None of the values below was calculated or measured; each is a machine-learned estimate of what the named method would yield. Some random noise has been added.

Density functional theory with ML-estimated HSE puts the E_b for neutral pair from neutral constituents (positive means attraction) for a pair made of Na on the Zn site and interstitial Zr in wurtzite ZnO (#186) at 3.51 eV.
Applied to P on O's site next to S on O's site in Si2N2O (Cmc21), ML-estimated HSE gives the pair binding energy (neutral defects, energy cost of separating the pair) as about -0.3 eV.
Entry for the complex formed when an interstitial Ta atom joins a vacancy with one Te on neighbouring lattice sites in germanium: ML-estimated HSE incremental binding energy (separate cluster and interstitial minus the combined complex, all neutral) = about 2.59 eV.
With ML-estimated HSE, the E_bind for neutral pair from neutral constituents (positive = bound) for interstitial Al next to interstitial W in ZnTe (F-43m) is 1.3 eV.
For the E_b (positive means attraction) for neutral defects of a substitutional Pt atom adjacent to interstitial Pt in Si (elemental silicon), ML-estimated HSE yields 1.6 eV.
In the case of one O atom in an interstitial position at the interface of Si(100) with an overlayer of a-In0.9P0.1O1.6 (remark: an idealized interface; a learned potential made the glass), the dopant segregation energy (best interface site relative to the semiconductor interior, negative if the interface is preferred) from ML-estimated r²SCAN is about -0.9 eV.
The ML-estimated HSE value of the interstitial-to-cluster binding energy for interstitial S bound to the Sn4V cluster in diamond cubic Si (Fd-3m, No. 227) (remark: all defects neutral) is about 3.0 eV.
This section concerns interstitial Cr next to interstitial S in anatase TiO2 (I41/amd), whose binding energy (positive if they attract) (between neutral defects) in ML-estimated HSE is 2.66 eV.
